Estimates, from a fitted model

# ML-estimated band gap [eV]; ML-estimated highest zone-centre phonon frequency [cm⁻¹]
La$_{0.92}$Tb$_{0.08}$CuSO is 3.0 477
LaAgSe$_{2}$ is 1.7 174
BiOBr$_{0.43}$I$_{0.57}$ is 1.8 471
Sn0.9372Ge0.0598Se is 0.8 182
BaSiAg$_{2}$Se$_{4}$ is 1.8 407
Ca4TiFe4SO14 is 2.2 920
SrIn$_{2}$(P$_{2}$O$_{7}$)$_{2}$ is 4.3 1205
Ba$_{2}$CaGa$_{1.25}$In$_{0.75}$As$_{4}$ is 0.77 264
CF3 is 8.6 1446
LiAl$_{0.25}$Ga$_{0.75}$S$_{2}$ is 4.0 466
Cl$_{7}$Co$_{2}$CsHg is 3.2 360
CaAsH$_{15}$O$_{11}$ is 5.8 3038
Cu0.9Ag0.1Zn2BiSe4 is 1.1 219
Gd$_{3}$ClO$_{4}$ is 5.4 575
Os$_{0.91}$Ru$_{0.09}$AsS is 1.2 465
Sr$_{2}$CrAsO$_{6}$ (C2/m) is 2.6 824
Rb2Si2Hg3S8 is 2.9 581
SrTe$_{2}$Se$_{7}$ is 1.2 233
Ba$_{0.92}$Sr$_{0.08}$La$_{2}$In$_{2}$O$_{7}$ (P4$_{2}$/mnm) is 3.9 670
La3CuSiS7 is 2.6 546
BaAl$_{2}$S$_{4}$ is 5.0 525
Zn$_{0.98}$Cd$_{0.02}$Te is 2.3 186
K$_{2}$Hg$_{2.76}$Cd$_{0.24}$Sn$_{2}$S$_{8}$ (Aea2) is 2.4 385
SrAlV$_{2}$SbO$_{6}$ is 1.2 795